A machine-learned model estimated all of the following values to approximate the stated functional; they are not calculations or measurements. Some random noise has been added.

The surrogate r2SCAN prediction for the dopant segregation energy (best interface site relative to the semiconductor interior, negative if the interface is preferred) of one B atom in place of a host Si atom at the amorphous Zr0.9Al0.1O1.95/Si(001) interface (remark: an idealized interface; a learned potential made the glass) is about -0.2 eV.
For the WSi2 (MoSi2 type)/Ge(110) interface with substitutional Te (remark: an idealized interface), the segregation energy (best interface site versus semiconductor bulk, negative values favour pile-up) at the surrogate r2SCAN level of theory is -2.3 eV.
The predicted dopant segregation energy for Ni2Si (Co2Si type) on SiGe(001) with interstitial Fe at the interface (remark: an idealized interface), using surrogate r2SCAN, is about -2.0 eV.
Question: For one Te atom in place of a host Si atom at the interface of HfOs on Si(110) (remark: an idealized interface), what is the interface segregation energy (lowest-energy interface site minus semiconductor bulk site) in surrogate r2SCAN? Answer: -1.2 eV.
System: the Hf/Si(001) interface with Te substituting for Si (remark: an idealized interface); functional: surrogate r2SCAN; energy of segregation (dopant at the optimal interface site minus dopant in the semiconductor): about -2.6 eV.
